Estimates, from a fitted model

For each compound: ML-estimated band gap E_g [electron volts]; ML-estimated atomic volume [Å³]
CsPO2: 5.16, 21.3
Zn2WO5: 3.61, 12.26
CuClO4: 3.02, 12.99
SiZn4Se6: 2.73, 22.9
RbHoGeS4: 3.12, 26.0
Ba2GdO6Ta: 4.61, 15.35
Cd4As2Cl3: 1.91, 25.6
Tl2Sb2SeS3: 1.46, 27.0